Estimates, from a fitted model

# ML-estimated highest phonon frequency [cm^-1]; ML-estimated volume modulus [GPa]; ML-estimated volume per atom [Å³]
CAsI (Pmmn) = 1392 11 31.2
ErCoO4 = 759 150 11.37
DyBi₁.₉Sb₀.₁ClO₄ (P4/mmm) = 552 77 16.55
Nd2MgSi2 = 330 72 23.4
InP₀.₄₉Sb₀.₅₁ = 313 58 29.4
Sr0.97Ba0.03HfAs2O8 = 962 61 14.63
C₄H₆YFO₆ = 3253 27 10.05
Ba₂KIO₆ = 722 79 16.11